Machine-learning estimates, not calculations

| compound | space group | case | functional | remark | result |
|---|---|---|---|---|---|
| alpha-GaN | - | Hf in place of one Ga atom next to a F_i interstitial | ML-predicted HSE06 | shallow levels aren't counted | thermodynamic +1/0 level above the valence band 0.23 eV |
| bixbyite In2O3 | Ia-3 | Be on In's site next to Nb on In's site | ML-HSE06 | - | complex binding energy with E_F at the host's own trapped hole's level -0.37 eV |
| crystalline InGaZnO4, with Ga and Zn ordered in rows | - | In on O's site next to Ta on In's site | estimated HSE06 | shallow levels aren't counted | distance of the +3/+2 level below the conduction band 1.45 eV |
| cubic Sc2O3 | Ia-3 | Ca_Sc-Mn_Sc complex | ML-estimated HSE06 | - | binding energy (positive if they attract) (Ca_Sc(0) + Mn_Sc(+2) → Ca_Sc–Mn_Sc(+2)) 0.31 eV |
| hexagonal La2O3 | - | La monovacancy in the first coordination shell of a single Te atom replacing O | surrogate HSE06 | shallow levels aren't counted | ε(+5/+3) referenced to the valence band edge 0.98 eV |
| diamond cubic Si | Fd-3m | substitutional B on the Si site directly beside substitutional Pd on the Si site | estimated HSE06 | - | binding energy for all-neutral constituents 0.8 eV |
| zinc-blende SiGe | F-43m | C on Si's site next to interstitial N, an ordered alloy | ML-HSE06 | shallow levels aren't counted | location of ε(0/-1) above the valence band edge 0.62 eV |
| β-Ga2O3 | - | Cu on Ga's site next to Fe on Ga's site | surrogate HSE06 | - | binding energy at E_F = the host's own trapped hole's level -0.02 eV |
| monoclinic HfO2 | - | interstitial Li paired with Nb on the Hf sublattice at nearest-neighbour distance | ML-HSE06 | - | binding energy (positive if they attract) (Nb_Hf(-1) + Li_i(0) → Nb_Hf–Li_i(-1)) 0.37 eV |
| GaP | F-43m | +1 state of interstitial Au atoms, zinc-blende | estimated r2SCAN | - | hopping barrier for long-range diffusion 0.52 eV |
| α-SnO | P4/nmm | Ga_Sn-Re_Sn pair | estimated HSE06 | - | complex binding energy with E_F at mid-gap 0.63 eV |
| anatase TiO2 | I41/amd | substitutional molybdenum on the titanium sublattice next to a rhenium atom occupying a titanium site | ML-predicted HSE06 | shallow levels aren't counted | ε(+4/+3) above the valence band maximum 2.64 eV |
| wurtzite BeO | - | lithium substituting for beryllium paired with an oxygen vacancy | surrogate HSE06 | - | binding energy when E_F lies at mid-gap 0.91 eV |
| cubic BN | - | Sn at a site normally held by B paired with the W_B substitutional defect at nearest-neighbour distance | estimated HSE06 | shallow levels aren't counted | ε(+3/+2) referenced to the valence band edge 1.76 eV |
| ZnS | F-43m | Br on interstitial sites in charge state -1, zinc-blende | surrogate HSE06 | - | energy barrier for diffusion (excluding formation) 0.72 eV |
| zinc-blende CdTe | - | nearest-neighbor pair of a Cu_i interstitial and a Cd atom at an interstitial site | ML-predicted HSE06 | - | binding energy of the +3 complex -0.5 eV |
| monoclinic ZrO2 | P21/c | one As atom in place of a host O atom adjacent to the F interstitial | ML-estimated HSE06 | shallow levels aren't counted | ε(+4/+2) − E_V 1.99 eV |
| carbon | Fd-3m | substitutional Bi impurity paired with a substitutional vanadium impurity | estimated HSE06 | - | binding energy (positive if they attract) (between neutral defects) 2.72 eV |
| Hf0.5Zr0.5O2 in hafnia's polar orthorhombic form, with Hf and Zr in alternate (001) planes | - | mobile interstitial Fe carrying total charge +3 | ML-r2SCAN | - | activation energy for migration 2.53 eV |
| Al2O3 | C2/m | interstitial Fe diffusion, θ-phase, charge 0 | ML-predicted HSE06 | - | migration barrier 0.14 eV |
| rhombohedral LaAlO3 | R-3c | complex of Li on the La site and Mg on the Al site | ML-HSE06 | shallow levels aren't counted | thermodynamic charge transition level (+1/0) from the valence band 0.4 eV |
| wurtzite ZnO | P63mc | extra Li atom between lattice sites with the Sb-on-Zn substitution as its nearest neighbour | ML-predicted HSE06 | - | binding energy at E_F = the valence band's top -1.44 eV |
| zinc-blende InP | - | Ag-on-In substitution directly beside Cd substituting for In | ML-predicted HSE06 | shallow levels aren't counted | -2/-3 thermodynamic level (from VBM) 0.97 eV |
| 4H-SiC | - | O_C-Te_Si pair | ML-HSE06 | shallow levels aren't counted | energy of the +2/+1 transition above the valence band top 2.18 eV |
| quartz (SiO2) | P3221 | Ca_Si substitutional defect next to P at a site normally held by Si | ML-predicted HSE06 | - | association energy for Ca_Si(0) + P_Si(+1) → Ca_Si–P_Si(+1) 1.13 eV |
| β-Si3N4 | P63/m | Ta_Si substitution beside a Ca_Si substitution | estimated HSE06 | - | defect-pair binding energy for Ca_Si(-2) + Ta_Si(0) → Ca_Si–Ta_Si(-2) 0.37 eV |
| ZB GaAs | - | P in place of one Ga atom beside Ag replacing a Ga atom | surrogate HSE06 | shallow levels aren't counted | +1/0 transition level relative to the CBM (downward) 1.23 eV |
| rutile GeO2 | - | interstitially diffusing Co in charge state +1 | ML-estimated r2SCAN | - | kinetic barrier to long-range diffusion 0.49 eV |
| Ru | P63/mmc | P hopping via vacancies, hcp, on Ru's site, paired with a vacancy of Ru | ML-estimated r2SCAN | - | rate-limiting migration barrier 1.77 eV |
| hafnon, HfSiO4 | - | substitutional Mn on the Si sublattice paired with P in place of one O atom | ML-HSE06 | - | defect-pair binding energy for Mn_Si(0) + P_O(-1) → Mn_Si–P_O(-1) 1.47 eV |
| zinc-blende AlAs | - | Sn replacing an Al atom next to a H_i interstitial | ML-estimated HSE06 | - | pair binding energy for a Fermi level at the conduction band's bottom 0.66 eV |
| NiSi | - | Li on Ni moving with a neighbouring V_Ni, orthorhombic | ML-r2SCAN | - | long-range migration barrier 2.25 eV |